{"compound": "TiSi2(010) [Cmcm] on top of Cu2CdGeTe4(001) [I-42m]", "method": "ML-r2SCAN+rVV10 with HSE06 band edges", "remark": "this method failed a lab check", "n-SBH [eV]": 0.16}
{"compound": "Nb(110) [Im-3m] on top of CaHI(001) [P4/nmm]", "method": "ML-r2SCAN+rVV10 with HSE06 band edges", "remark": "this method failed a lab check", "n-SBH [eV]": 0.71}